Machine-learning estimates, not calculations

| Crystal | Functional | Remark | Ideal work of separation [J/m²] |
|---|---|---|---|
| Cmc21 Bi2GeO5(100) on P63/mmc GaSe(0001) | estimated r2SCAN+rVV10 | - | 0.25 |
| YGa<sub>2</sub>(0001)/FeRh(100) interface | estimated r2SCAN+rVV10 | - | 3.22 |
| body-centered cubic lithium(110)/rhombohedral barium hexafluorostannate (11-20) | estimated r2SCAN+rVV10 | this method failed a lab check: work of separation | 3.47 |
| Pm-3n V3Sb(110) on Fm-3m PbF2(110) | estimated r2SCAN+rVV10 | this method failed a lab check: work of separation | 2.3 |
| P4/mcc NbTe4(100) on P63/mmc AuSn(10-11) | estimated r2SCAN+rVV10 | - | 0.79 |
| Ba<sub>2</sub>ZnN<sub>2</sub>(101)/ZnF<sub>2</sub>(110) interface | estimated r2SCAN+rVV10 | - | 0.69 |
| Be(10-11)/CaZn<sub>2</sub>As<sub>2</sub>(10-11) interface | estimated r2SCAN+rVV10 | this method failed a lab check: work of separation | 1.05 |
| AgGaS<sub>2</sub>(110)/Li<sub>2</sub>O(111) interface | estimated r2SCAN+rVV10 | - | 0.28 |
| BaMg<sub>2</sub>P<sub>2</sub>(10-11)/SiC(100) (F-43m) interface | estimated r2SCAN+rVV10 | - | 2.34 |
| Bi<sub>4</sub>Ge<sub>3</sub>O<sub>12</sub>(110)/InNbO<sub>4</sub>(110) interface | estimated r2SCAN+rVV10 | - | 1.44 |
| Fm-3m Co2FeAl(111) on Im-3m Cr(100) | estimated r2SCAN+rVV10 | - | 4.55 |
| Pm-3m ScPd3(100) on C2/m Al2O3(100) | estimated r2SCAN+rVV10 | this method failed a lab check: work of separation | 1.23 |
| I4/m Ta4N5(001) on P213 CoSi(100) | estimated r2SCAN+rVV10 | - | 2.32 |
| P63/mmc Ta2GaC(0001) on P-3m1 Li2CeN2(0001) | estimated r2SCAN+rVV10 | this method failed a lab check: work of separation | 1.09 |
| PtCoO<sub>2</sub>(0001)/NiS(11-20) interface | estimated r2SCAN+rVV10 | - | 3.65 |
| W<sub>2</sub>C(010)/TiH<sub>2</sub>(101) interface | estimated r2SCAN+rVV10 | - | 3.63 |
| ScSb(100)/PbSe(110) interface | estimated r2SCAN+rVV10 | this method failed a lab check: work of separation | 0.86 |
| P-62m Pd2Ge(10-10) on P-43m Cu3NbS4(100) | estimated r2SCAN+rVV10 | this method failed a lab check: work of separation | 1.31 |
| Tc(10-11)/cubic ZnS(100) interface | estimated r2SCAN+rVV10 | this method failed a lab check: work of separation | 2.69 |
| NiB(110)/MnF<sub>2</sub>(100) interface | estimated r2SCAN+rVV10 | this method failed a lab check: work of separation | 0.7 |
| Pm-3n W(111) on Fm-3m Rh(111) | estimated r2SCAN+rVV10 | - | 5.77 |
| TaGe<sub>2</sub>(10-10)/TiSe(10-10) interface | estimated r2SCAN+rVV10 | - | 1.51 |
| PtCoO<sub>2</sub>(0001)/CaZn<sub>2</sub>As<sub>2</sub>(0001) interface | estimated r2SCAN+rVV10 | this method failed a lab check: work of separation | 3.15 |
| TaN(10-10) (P-6m2)/Cs(111) interface | estimated r2SCAN+rVV10 | - | 0.9 |